Crystal & Theory & Remark & Predicted E$_{Tauc}$ [eV] \\
\hline
amorphous 87SiO$_{2}$·13TiO$_{2}$ & ML-r2SCAN with HSE06's shift & a learned potential made the glass; this method failed a lab check & 5.14 \\